These calculated values have been blurred a little, so none is exact

compound; symmetry; case; functional; remark; pairing energy for neutral defects (energy cost of separating the pair) [eV]
zinc-blende Si0.5Ge0.5; F-43m; As–B complex (AsSi–BSi), atomically ordered alloy; approximate HSE06 hybrid DFT; "As_Si–B_Si(0) can rearrange into a lower defect; B_Si(-1) can rearrange into a lower defect"; 1.78